{"formula": "Ba4ZnBi4", "sg": "P42/nmc", "case": "(101) surface", "xc": "ML-r2SCAN", "surface formation energy [J/m²]": 0.41}